| Crystal | Space group | Functional | Remark | Result |
|---|---|---|---|---|
| monolayer HfS2 on Au(111) | - | ML-r2SCAN+rVV10 with HSE06 band edges | this method failed a lab check | electron barrier 0.31 eV |
| Nb5Sn2Ge | I4/mcm, #140 | ML-DFT (PBEsol) | - | estimated band gap 0.00 eV |
| CaZrO4 | P-1, #2 | ML-hybrid DFT (HSE06) | - | energy of formation -2.80 eV per atom |
| CsP4N7 | Pnma | ML-DFT (r2SCAN) | - | electronic permittivity 4.00 |